Estimated by a model fitted to DFT

Compound & Functional & Remark & Separation work [J/m^2] \\
\hline
CuInTe2(110) [I-42d] on PbTe(110) [Fm-3m] & surrogate r2SCAN+rVV10 & - & 0.7 \\
ZrC(100) [Fm-3m] on In(001) [I4/mmm] & surrogate r2SCAN+rVV10 & - & 1.6 \\
P-62m Pd2Ge(10-10) on Fm-3m Rb2O(111) & surrogate r2SCAN+rVV10 & this method failed a lab check: work of separation & 0.7 \\
In(001) [I4/mmm] on HoHg(100) [Pm-3m] & surrogate r2SCAN+rVV10 & - & 2.2 \\